ML-r²SCAN predicts that Al$_4$Si$_{13}$O$_{32}$ [P1] (at 300 K) has an isotopically pure lattice thermal conductivity of 4.5 W/(m K).

ML-r2SCAN+rVV10 predicts that Cu$_4$SiP$_8$ [I4$_1$/a] has an average lattice thermal conductivity κ$_L$ at 300 K without isotope scattering (Boltzmann transport equation, r2SCAN) of 1.35 W/(m K).

ML-r²SCAN gives AuBe$_5$Ag$_9$Si$_5$S$_{20}$ [I-4] (temperature: 300) an average lattice thermal conductivity κ$_L$ at 300 K without isotope scattering (Boltzmann transport equation, r2SCAN) of 0.50 W/(m K).

ML-r²SCAN predicts that BaPb$_2$S$_3$O$_{12}$ [P1] has an average lattice thermal conductivity κ$_L$ at 300 K without isotope scattering (Boltzmann transport equation, r2SCAN) of 0.67 W/(m K).